Within ML-r²SCAN, Ti15SiTe16 (space group #229) is found to have a shear modulus of 47.5 GPa.

ZnAlBO4 (space group #82) was studied in ML-r²SCAN, where its shear modulus equals 77 GPa.

Within ML-r²SCAN, CuIn5Se8 (space group #5) is found to have a shear modulus of 17.9 GPa.

YPt2Ta2 (space group #11) was studied in ML-r²SCAN, where its shear modulus equals 51 GPa.

Within ML-r²SCAN, ordered Ti0.5Hf0.5O2 (space group #8) is found to have a shear modulus of 76 GPa.

Within ML-r²SCAN, NaTc3Se3 (space group P63/m) is found to have a shear modulus of 19.8 GPa.

Within ML-r²SCAN, Ca2LaNbO6 (space group P21/c) is found to have a shear modulus of 62 GPa.

Within ML-r2SCAN+rVV10, Cu2HgZnBr6 (space group #5) is found to have a shear modulus of 7.4 GPa.

Sc4SiB4S (space group P-6m2) was studied in ML-GGA-PBEsol, where its shear modulus equals 112 GPa.

Nb7Mo5 (space group P4/mmm) was studied in ML-r²SCAN, where its shear modulus equals 58 GPa.

Within ML-r²SCAN, Ti3Rh4Ga2 (space group #59) is found to have a shear modulus of 67 GPa.

Within ML-r²SCAN, RbPtSn (space group #62) is found to have a shear modulus of 14.9 GPa.

MgBaCa2O4 (space group #121) was studied in ML-r²SCAN, where its shear modulus equals 36.3 GPa.

LaFe6GeSb (space group #99) was studied in ML-r²SCAN, where its shear modulus equals 43.9 GPa.

La6CoCu4Ge4Au (space group #119) was studied in ML-r²SCAN, where its shear modulus equals 30.8 GPa.

Pa5Cl4 (space group #164) was studied in ML-r²SCAN, where its shear modulus equals 20.0 GPa.

Within ML-r²SCAN, LaRhGa (space group #62) is found to have a shear modulus of 23.6 GPa.

La3Sc2Ni2 (space group C2/m) was studied in ML-r²SCAN, where its shear modulus equals 17.3 GPa.

Tl2NiPtO6 (space group #12) was studied in ML-r²SCAN, where its shear modulus equals 52 GPa.

ordered SnTe0.8Se0.2 (space group #166) was studied in ML-r²SCAN, where its shear modulus equals 29.0 GPa.

Within ML-r²SCAN, ordered ZnTe0.6S0.4 (space group #225) is found to have a shear modulus of 29.1 GPa.

Within ML-r²SCAN, TiW2C3 (space group #155) is found to have a shear modulus of 246 GPa.

Hf3Zr3Zn8Cu3 (space group #186) was studied in ML-r²SCAN, where its shear modulus equals 67 GPa.

N3S2 (space group #113) was studied in ML-r²SCAN, where its shear modulus equals 5.8 GPa.